Please note that all values here are machine-learned estimates of the indicated method's results, not actual calculations or measurements. Some random noise has been added.

Based on surrogate HSE06, the defect-pair binding energy for a single B atom replacing Ge as a nearest neighbour of one C atom in an interstitial position in SiGe (remark: all defects neutral) is estimated at 2.0 eV.
The value we adopt for the surrogate HSE06 neutral binding energy (referenced to the two isolated neutral defects, positive if pairing is favoured) of the nearest-neighbour pair of an extra Cr atom between lattice sites and the W interstitial in silicon is 0.92 eV.
When the Zr_i defect bound to a single Mg3V defect in Ge is treated with surrogate HSE06, the trapping energy (energy released when the neutral cluster binds one more neutral interstitial) is 2.6 eV.
The entry for an extra Zr atom between lattice sites bound to a complex of one vacancy and two In on adjoining lattice sites in germanium (remark: all defects neutral) records the surrogate HSE06 stepwise interstitial binding energy as about 1.9 eV.
For the interstitial binding energy (relative to the existing neutral cluster and a distant neutral interstitial, positive if bound) of an extra Co atom between lattice sites held at the vacancy-dopant cluster Se2V in silicon, surrogate HSE06 yields about 2.39 eV.
For O at an interstitial site trapped by the PV complex in Si (Fd-3m) (remark: all defects neutral), the interstitial-to-cluster binding energy expected from surrogate HSE06 is about 2.5 eV.
If surrogate HSE06 is used for a vacant site bordered by one Te and three Sn in substitutional positions in Ge, the resulting total binding energy (neutral cluster relative to all its separate neutral parts, positive if bound) is about 3.78 eV.
